Estimates from a network trained on simulations.

We ran ML-r2SCAN on KEu₆Si₃Ag₆Au₂₀ (space group No. 10) and found that its plasma frequency ωp is 3.13 eV.

We ran ML-r2SCAN on Sc₈Al₁₂Ga₃Si (space group No. 194) and found that its plasma frequency ωp is 2.65 eV.

We ran ML-r2SCAN+rVV10, from the Fermi surface on Pd₂Te₃ (space group No. 166) and found that its average plasma frequency ωp is 4.90 eV.

We ran ML-r2SCAN on Ag₅Zn₂Co₂ (space group No. 2) and found that its plasma frequency ωp is 5.27 eV.

When ScPd₇Au₄ (space group No. 2) is calculated with ML-r2SCAN, the plasma frequency ωp is 4.13 eV.

When La₅TaS₄ (space group No. 139) is calculated with ML-r2SCAN+rVV10, the plasma frequency ωp is 3.23 eV.

When Ba4GaNi12Pd3 (space group P-1) is calculated with ML-r2SCAN, the plasma frequency ωp is 1.90 eV.

We ran ML-r2SCAN on SrNiY₃ (space group No. 107) and found that its plasma frequency ωp is 2.01 eV.

We ran ML-r2SCAN on AuGe₁₃Si₁₇As (space group No. 127) and found that its plasma frequency ωp is 1.41 eV.

We ran ML-r2SCAN on Ca₃PdPt₈ (space group No. 166) and found that its plasma frequency ωp is 3.69 eV.

We ran ML-r2SCAN on SnGe₂As₃ (space group No. 164) and found that its plasma frequency ωp is 6.12 eV.

When La₈CoRuPd₂ (space group No. 1) is calculated with ML-r2SCAN, the plasma frequency ωp is 1.79 eV.